FHSZn (space group Cmcm) was studied in ML-r2SCAN (remark: without LO-TO splitting), where its highest optical phonon frequency at Γ equals 3170 cm^-1.
In2CoRh (space group P4/mmm) was studied in ML-r2SCAN, where its Drude plasma frequency equals 3.7 eV.
Y2Zr3 (space group Ima2) was studied in ML-r2SCAN, where its Drude plasma frequency equals 2.4 eV.
Within ML-r2SCAN+rVV10, amorphous B57Si26H17 at 2.037 g/cm³ (remark: a learned potential made the glass) is found to have a Young modulus of 132 GPa.
Within ML-LDA, a (101)-oriented surface of Ag2CaSb2 (space group Cmcm) is found to have a γ_surf of 0.7 J m-2.
Within ML-r2SCAN, a (210)-oriented surface of BMnPt (space group Pnma) is found to have a work function φ of 4.8 eV.
Within ML-r2SCAN, amorphous HfO2-doped SiO2 (18 mol% HfO2) (remark: a learned potential made the glass) is found to have an ε(0) of 5.1.
Within ML-r2SCAN+rVV10, amorphous Sb57Ge8Se29S6 (remark: a learned potential made the glass) is found to have an energy of formation ΔEf of 0.0 eV atom⁻¹.
Within ML-r2SCAN+U, AlFe2Li2Mg3O8 (space group P-1) is found to have a bulk modulus of 158 GPa.
amorphous Si53B26Ge21 oxide was studied in ML-r2SCAN+rVV10 (remark: a learned potential made the glass), where its energy of formation ΔEf equals -2.6 eV atom⁻¹.
Within ML-r2SCAN, Ta3Al2CrN8 (space group Cm) is found to have a mean κ_lat at room temperature with no phonon–isotope scattering (r2SCAN phonon BTE) of 20 W/(m·K).
Y6CuGe2 (space group P-62m) was studied in ML-r2SCAN, where its estimated band gap equals 0.0 eV.